* Mg₂Cu(PO₄)₂ in P2₁, no. 4: ML-r²SCAN and HSE06 optical dielectric constant 2.64
* Zn₂Co₂Sn₂SbAs₇ in Pmmn, no. 59: ML-r²SCANh optical dielectric constant 17.2